Rough figures, taken from calculations and perturbed at random.

Approximate DFT (r2SCAN) | P in place of As at the interface of AlAs on GaAs(001) (0.78×10¹⁴ per cm²) | segregation energy from bulk AlAs | 0.00 eV
Based on approximate hybrid DFT (HSE06), the segregation energy from bulk GaAs for Ge substituting for Ga or In at the In<sub>0.5</sub>Ga<sub>0.5</sub>P/GaAs(001) interface (incorporated dose: 1.56x10^14 at/cm2) is estimated at -0.10 eV.
Question: For sulfur substituted for arsenic at the interface of Al<sub>0.5</sub>Ga<sub>0.5</sub>As grown on GaAs(001) (incorporated dose: 0.78x10^14 at/cm2), what is the segregation energy from bulk GaAs in approximate DFT (r2SCAN)? Answer: about -0.2 eV.
The approximate DFT (r2SCAN) prediction for the ΔE<sub>seg</sub> (bulk Ge → interface) of C in place of Ge or Si at the interface of Ge on Si0.25Ge0.75(001) (0.79×10¹⁴ per cm²) (remark: the alloy is an ordered stand-in) is -0.1 eV.
Approximate hybrid DFT (HSE06) predicts the ΔE<sub>seg</sub> (bulk Si → interface) for the Ge/Si(111) heterostructure with an interfacial Ge or Si atom replaced by Ga (incorporated dose: 1.95x10^14 at/cm2) to be -0.50 eV.
Modelling Br_i at the Si/Si<sub>0.75</sub>Ge<sub>0.25</sub>(001) heterointerface (incorporated dose: 1.66x10^14 at/cm2) (remark: the alloy is an ordered stand-in) with approximate DFT (r2SCAN), one finds that the ΔE<sub>seg</sub> (bulk Si → interface) is about -0.05 eV.
The value we adopt for the approximate hybrid DFT (HSE06) ΔE<sub>seg</sub> (bulk Ge → interface) of the Si<sub>0.5</sub>Ge<sub>0.5</sub>/Ge(001) heterojunction with an interfacial Ge or Si atom replaced by Sn (incorporated dose: 1.55x10^14 at/cm2) (remark: the alloy is an ordered stand-in) is 0.0 eV.
For S in place of As at the interface of In0.25Ga0.75As on GaAs(001) (1.56×10¹⁴ per cm²), the approximate DFT (r2SCAN) segregation energy from bulk In<sub>0.25</sub>Ga<sub>0.75</sub>As is about 0.06 eV.
With the approximate DFT (r2SCAN) functional, the segregation energy from bulk Si<sub>0.75</sub>Ge<sub>0.25</sub> for B in place of Ge or Si at the interface of Si0.75Ge0.25 on Si(001) (1.69×10¹⁴ per cm²) (remark: the alloy is an ordered stand-in) works out to about 0.08 eV.
Density functional theory with approximate hybrid DFT (HSE06) puts the ΔE<sub>seg</sub> (bulk Si → interface) for interstitial copper at the interface of Si<sub>0.75</sub>Ge<sub>0.25</sub> grown on (110)-oriented silicon (incorporated dose: 1.19x10^14 at/cm2) (remark: the alloy is an ordered stand-in) at 0.00 eV.
The approximate hybrid DFT (HSE06) result for the segregation energy from bulk In<sub>0.5</sub>Ga<sub>0.5</sub>P of Bi substituting for As or P at the In<sub>0.5</sub>Ga<sub>0.5</sub>P/GaAs(001) interface (incorporated dose: 1.56x10^14 at/cm2) is about -0.13 eV.
Method: approximate hybrid DFT (HSE06); property: ΔE<sub>seg</sub> (bulk Ge → interface); structure: the Ge/Si(001) heterostructure with an interfacial Ge or Si atom replaced by N (incorporated dose: 1.69x10^14 at/cm2) (remark: another sort of site lies lower); value: about -0.44 eV.
Next is Ge_Al, Ge_Ga or Ge_In at the In<sub>0.5</sub>Al<sub>0.5</sub>As/In<sub>0.5</sub>Ga<sub>0.5</sub>As(001) interface (incorporated dose: 0.72x10^14 at/cm2), where approximate DFT (r2SCAN) puts the segregation energy from bulk In<sub>0.5</sub>Ga<sub>0.5</sub>As at about -0.01 eV.
As for Na as an interstitial at the interface of Ge on Si(001) (0.84×10¹⁴ per cm²), the ΔE<sub>seg</sub> (bulk Si → interface) with approximate DFT (r2SCAN) comes out at about -0.38 eV.
With exchange and correlation described by approximate hybrid DFT (HSE06), the segregation energy from bulk Si<sub>0.25</sub>Ge<sub>0.75</sub> for H_i at the Ge/Si<sub>0.25</sub>Ge<sub>0.75</sub>(001) heterointerface (incorporated dose: 1.59x10^14 at/cm2) (remark: the alloy is an ordered stand-in) is about 0.1 eV.
The approximate DFT (r2SCAN) result for the segregation energy from bulk GaAs of selenium substituted for arsenic at the interface of Al<sub>0.25</sub>Ga<sub>0.75</sub>As grown on GaAs(001) (incorporated dose: 0.78x10^14 at/cm2) is -0.1 eV.
